Surrogate-model predictions

Calculations on R-3c InF3(10-14) on I-42m Ag2BaGeS4(100) with ML-predicted r2SCAN+rVV10 yield a work of separation of 0.9 J/m^2. Calculations on Cu(111) on PbO(001) (litharge structure) with ML-predicted r2SCAN+rVV10 (remark: this method failed a lab check: a work of adhesion's change between two substrates) yield a work of separation of 0.8 J/m^2. With ML-predicted r2SCAN+rVV10, we obtain for Pm-3m TmAu(111) on I4/m Ba2CaWO6(110) (remark: this method failed a lab check: work of separation) a work of separation of 2.1 J/m^2. With ML-predicted r2SCAN+rVV10, we obtain for R3m NiS(11-20) on Im-3m V(100) a work of separation of 4.7 J/m^2. With ML-predicted r2SCAN+rVV10, we obtain for Pnma CuSbS2(001) on I-42m Ag2ZnSnS4(001) a work of separation of 0.6 J/m^2. With ML-predicted r2SCAN+rVV10, we obtain for Pm-3n V3Sb(111) on Pm-3m LaB6(111) a work of separation of 3 J/m^2. Calculations on Fm-3m Co2FeAl(100) on Pnma BaH2(100) with ML-predicted r2SCAN+rVV10 (remark: this method failed a lab check: work of separation) yield a work of separation of 1.8 J/m^2. Calculations on P-421c Pd4S(001) on R-3c TeO3(01-12) with ML-predicted r2SCAN+rVV10 (remark: this method failed a lab check: work of separation) yield a work of separation of 2.7 J/m^2. Calculations on I4mm BaSrTi2O6(110) [perovskite (100)] on F-43m SiGe(110) with ML-predicted r2SCAN+rVV10 yield a work of separation of 1.4 J/m^2. With ML-predicted r2SCAN+rVV10, we obtain for Pa-3 CuS2(110) on Fd-3m Ge(100) (remark: this method failed a lab check: work of separation) a work of separation of 1.2 J/m^2. Calculations on P42/mnm CoGa3(111) on Pm-3m YAg(111) with ML-predicted r2SCAN+rVV10 yield a work of separation of 2.9 J/m^2. Calculations on Pnnm PtGe2(110) on Pm-3m VRh3(110) with ML-predicted r2SCAN+rVV10 yield a work of separation of 3.7 J/m^2. Calculations on P63/mcm Mn5Ge3(10-10) on F-43m SiC(110) with ML-predicted r2SCAN+rVV10 (remark: this method failed a lab check: work of separation) yield a work of separation of 2.5 J/m^2. Calculations on I4/mmm NbGa3(001) on Pnma Cr3C2(100) with ML-predicted r2SCAN+rVV10 yield a work of separation of 4 J/m^2. With ML-predicted r2SCAN+rVV10, we obtain for I4/mcm Fe2B(101) on P4/mcc NbTe4(100) a work of separation of 1.4 J/m^2. With ML-predicted r2SCAN+rVV10, we obtain for R-3m B13C2(01-12) on R-3c Al6Ge5(10-11) (remark: this method failed a lab check: work of separation) a work of separation of 3 J/m^2.